Estimates, from a fitted model

ML-estimated T_m [kelvins]:
SnIBr is 541
YTeI₃Cl₄ is 623
Cu₂Bi is 898
Sn₂AuS₂I₃ is 660
Be₀.₉₈Ni₀.₀₂H₂ is 658
NaNbS₂O₇ is 900
Nd2Zr (I4/mmm) is 1338
Y₃Fe₁₁Mo is 1549
SeSF₂ (Pca2₁, orthorhombic) is 258
Bi₅Br₇ is 586
Y₂₆Ru₈In₉ is 1313
Cl₆ErRb₃ is 1073
Mg₂Zn₄Sn₃ is 739
Na₂Sn(AsS₃)₂ is 749
YAs₂ is 1601
EuGaSe₃ (Pnma, orthorhombic) is 1278